Estimated by a model fitted to DFT

Q: What does ML-estimated r²SCAN+rVV10 give for a film of indium antimonide (110) on cobalt triantimonide (110)?
A: The W_sep is 1.23 J/m2.

Task: estimate the ML-estimated r²SCAN+rVV10 result for Fm-3m Ag(110) on Fd-3m LuRh2(100).
Answer: W_sep 2.81 J/m2

Q: What does ML-estimated r²SCAN+rVV10 give for a film of YAg(100) on V6Si5(010)?
A: The W_sep is 3.24 J/m2.

Task: estimate the ML-estimated r²SCAN+rVV10 result for a film of La4Ti3O12(10-14) on boron suboxide (01-12).
Answer: W_sep 1.78 J/m2